Estimates only: a machine-learned model predicted what each named method would give, and no value below is a calculation or measurement. Some random noise has been added.

Note on potassium(110) bonded to Ti-terminated Ti2AlN(0001) (211 MAX structure) with B at 1.50 monolayer coverage in between (remark: this method has passed no lab check, and failed one on pairs that react): relaxed separation energy per unit area with ML-r2SCAN+rVV10 is about 1.5 J m-2.
The interface segregation energy (referenced to the dopant inside the semiconductor, negative if the best interface site attracts it) for a single P atom replacing Ge at the plane of contact between erbium monosilicide and germanium(110) (remark: an idealized interface), according to ML-r²SCAN, is -1.2 eV.
Note that the ML-r²SCAN relaxed separation work (lower of the values for leaving the impurity on the film or on the substrate) for thallium(0001) in contact with palladium silicide (0001) (Fe2P structure) across an interface containing N at a coverage of 1/4 ML (remark: not checked against measurements) is about 1.4 J m-2.
Evaluating the interfacial dopant segregation energy for the P-on-Ge substitution in the interfacial region of lithium/germanium(110) (remark: an idealized interface) with ML-r²SCAN gives -1.4 eV.
Method: ML-HSE06; property: complex binding energy (neutral defects, positive if bound); structure: a substitutional Mn impurity paired with a substitutional Sn impurity (Mn_Si–Sn_Si) in diamond cubic Si (Fd-3m); value: about 0.3 eV.
For a system consisting of the Ir2Si (Co2Si type)/silicon(111) heterointerface hosting the Nb interstitial (remark: an idealized interface), the ML-r²SCAN segregation energy (final minus initial energy as the dopant leaves the semiconductor interior for the best interface site) is -2.6 eV.
When the indium(101)-on-N-terminated tantalum nitride (0001) (tungsten carbide structure) interface carrying 0.43 ML of Cl (remark: this method has passed no lab check, and failed one on pairs that react) is treated with ML-r2SCAN+rVV10, the relaxed separation work (lower of the values for leaving the impurity on the film or on the substrate) is 1.74 J m-2.
Entry for the complex formed by substitutional silver and a gold interstitial (Ag_Si–Au_i) in Si: ML-HSE06 complex binding energy (> 0 is attractive) for neutral defects = 1.45 eV.
In the case of F at an interstitial site at the interface between gadolinium monosilicide and germanium(001) (remark: an idealized interface), the interfacial segregation energy (energy at the preferred interface site, taking the semiconductor interior as zero) from ML-r²SCAN is -4.31 eV.
At the ML-HSE06 level, the binding energy of the complex (neutral defects, positive means attraction) for Na on Ge's site next to interstitial vanadium in diamond-cubic Ge (Fd-3m) is 2.5 eV.
The ML-HSE06 functional places the binding energy (positive if they attract) (between neutral defects) for the Sc interstitial paired with a Mo substitutional (Sc_i–Mo_Si) in silicon at about 1.9 eV.
For the overall cluster binding energy (all species neutral, positive when more stable than the fully separated parts) for the CBi2V cluster in Si, the ML-HSE06 value is about 4.1 eV.
Checked the ML-HSE06 incremental interstitial binding energy for a monovacancy with three Te substituted in its first shell in α-Ge with an interstitial F atom attached (remark: all defects neutral) and got 1.9 eV.
The ML-r2SCAN+rVV10 value of the relaxed adhesion energy (work per area to split the interface, minimized over which surface keeps the impurity) for ruthenium aluminide (110) bonded to yttrium diboride (10-11) (aluminium diboride structure) with 2.1e14 atoms/cm² of B in between (remark: this method has passed no lab check, and failed one on pairs that react) is 3.5 J m-2.
For an interstitial N atom bound to the Se2V complex in diamond cubic silicon, the capture energy (drop in energy on adding one neutral interstitial to the neutral cluster) expected from ML-HSE06 is 2.8 eV.
